Estimated by a model fitted to DFT

P6222 NbGe2(10-11) on P63/mmc NiSb(10-10) / ML-predicted r2SCAN+rVV10 / ideal work of separation (W_sep): 1.9 J/m²
C2/c Nb2O5(100) on R-3m Bi2GeTe4(0001) / ML-predicted r2SCAN+rVV10 / ideal work of separation (W_sep): 0.3 J/m²
Tl(0001)/anti-CdI2-type Ta2C(0001) stack / ML-predicted r2SCAN+rVV10 (remark: this method has passed no lab check, and failed one on pairs that react) / separation work: 2.3 J/m²
Mo(110)/ZrO2(111) (baddeleyite type) stack / ML-predicted r2SCAN+rVV10 (remark: this method failed a lab check: a work of adhesion's change between two substrates) / separation work: 1.8 J/m²